Estimates for ideal, clean interfaces

According to ML-estimated r2SCAN+rVV10, the ZnSe(110)/cubic GaN(110) interface has a work of separation of 0.79 J/m². According to ML-estimated r2SCAN+rVV10, P6222 TaGe2(10-10) on Im-3m Ta(110) has a work of separation of 4.07 J/m². According to ML-estimated r2SCAN+rVV10, the Ti5Si3(10-10)/TiB2(10-12) interface has a work of separation of 4.31 J/m². According to ML-estimated r2SCAN+rVV10, Pa-3 MgTe2(100) on P63/mmc BaNiO3(11-20) has a work of separation of 0.91 J/m². According to ML-estimated r2SCAN+rVV10, Bi(0001)/polar orthorhombic hafnia-type HfO2(100) (remark: this method failed a lab check: a work of adhesion's change between two substrates) has a work of separation of 0.38 J/m². According to ML-estimated r2SCAN+rVV10, CuZn(110)/α-cristobalite-type SiO2(101) (remark: this method failed a lab check: a work of adhesion's change between two substrates) has a work of separation of 0.29 J/m². According to ML-estimated r2SCAN+rVV10, the Ta2B(001)/Co2MnGa(110) interface has a work of separation of 4.78 J/m². According to ML-estimated r2SCAN+rVV10, the CuAlSe2(101)/CdCl2(0001) interface has a work of separation of 0.16 J/m². At the ML-estimated r2SCAN+rVV10 level, Fm-3m Pd(111) on F-43m GaP(110) (remark: this method failed a lab check: work of separation) shows a work of separation of 2.6 J/m². According to ML-estimated r2SCAN+rVV10, Zn(0001)/TaB(101) (remark: this method has passed no lab check, and failed one on pairs that react) has a work of separation of 2.67 J/m². At the ML-estimated r2SCAN+rVV10 level, I4/m Ga2Te5(100) on R-3m KErS2(0001) shows a work of separation of 0.34 J/m². According to ML-estimated r2SCAN+rVV10, the LaTe(100)/TiTe2(0001) interface has a work of separation of 1.11 J/m².